| Crystal | Space group | Case | Method | Remark | Result |
|---|---|---|---|---|---|
| Al2 Ir1 Mg2 Pt1 Sc1 | P4/mmm | - | ML-r²SCAN | - | modulus of rigidity 56 GPa |
| orthorhombic Bi2GeO5(110)/orthorhombic AlInN2(100) [wurtzite (11-20)] interface | - | - | ML-r2SCAN+rVV10 with HSE06 band edges | - | hole barrier from Bi2GeO5 into AlInN2 -1.4 eV |
| (-112) P1 S2 Sc1 Se2 surface | P-1 | from the bulk band edges | ML-r2SCAN+rVV10 | - | ionization potential (IP) 6.4 eV |
| NaNbO3/KSb0.5Nb0.5O3 heterostructure, strained to BaHf0.75Ti0.25O3 (001) | - | - | an ML model of a dielectric-dependent hybrid with spin–orbit coupling | this method failed a lab check | hole barrier from NaNbO3 into KNb0.5Sb0.5O3 0.4 eV |
| Ir3Pt13 | Amm2 | neutral Ir vacancy, Ir-rich | ML-r²SCAN | - | formation energy E_f 0.4 eV |
| 78HfO2–22GeO2 glass (mol%) | - | - | ML-r2SCAN with HSE06's shift | a learned potential made the glass; this method failed a lab check | predicted E_g (Tauc) 5.3 eV |
| Fe9 Mg3 O16 | P2 | - | ML-r2SCAN+U and HSE06 | - | static dielectric constant ε_0 16 |
| (001) Ba2 O1 Se1 surface | P4/nmm | - | ML-r2SCAN+rVV10 | - | ionization potential (IP) 4.0 eV |
| (010) Ag4 Na1 Sn4 Sr1 surface | Cmmm | - | ML-RPBE | - | *CH3 adsorption energy ΔE from RPBE 1.0 eV |
| K1 Nd1 S2 | R-3m | F substituting for S, in the growth that favours it most | ML-r2SCAN+rVV10 with HSE06 band edges | further charges may be stable | defect formation enthalpy with the Fermi energy at midgap -0.4 eV |
| tetragonal AgAlSe2(101)/tetragonal SrAu2O4(110) interface | - | - | ML-r2SCAN+rVV10 with HSE06 band edges | - | hole barrier from AgAlSe2 into SrAu2O4 1.1 eV |
| 77.3ZrO2–12.3La2O3–10.4Nb2O5 glass (mol%) | - | - | ML-r2SCAN with HSE06's shift | a learned potential made the glass; this method failed a lab check | predicted E_g (Tauc) 4.6 eV |
| Li deposited on Ga2AsP(110) | - | - | ML-r²SCAN | - | interface energy per unit area -2.7 J m-2 |
| Zn6CuIrRh6 | R-3 | - | ML-r²SCAN | - | predicted bandgap 0.0 eV |
| Mn13Cr4Si5Pd2 | Amm2 | (131) surface | ML-r²SCAN | - | specific surface energy 1.7 J m-2 |
| Ga1 O4 Pt1 | I41md | - | ML-r²SCAN | - | predicted bandgap 0.0 eV |
| As12 Au8 Fe15 Ti5 | Pm | - | ML-r²SCAN | - | formation energy -0.2 eV/atom |
| Ba3 O1 Te4 | P21/c | - | ML-r2SCAN+rVV10 | - | electron band mass 0.5 m_0 |
| cubic LaAlO3(110) on tetragonal BaSe3(100) | - | - | ML-r2SCAN+rVV10 | this method failed a lab check | work of separation per unit area 0.8 J m-2 |
| zirconium trisulfide | P21/m | Bi substituting for S | ML-r2SCAN+rVV10 with HSE06 band edges | further charges may be stable | transition level ε(0/+) measured from the VBM 1.2 eV |
| Al1 F1 O3 Se1 | Pnnm | - | ML-r²SCAN | - | predicted bandgap 5.0 eV |
| Gd on H-terminated diamond(110) | - | - | ML-r2SCAN with HSE06 band edges | this method failed a lab check; 4f levels left out | n-type Schottky barrier height 4.1 eV |
| half-Heusler LiAlSi(110)/cubic BAs(110) interface | - | - | ML-r2SCAN+rVV10 with HSE06 band edges | - | hole barrier from LiAlSi into BAs 0.2 eV |
| (101) Ge1 La5 Ni2 surface | I4/mcm | - | ML-r²SCAN | - | r²SCAN adsorption energy of C 1.5 eV |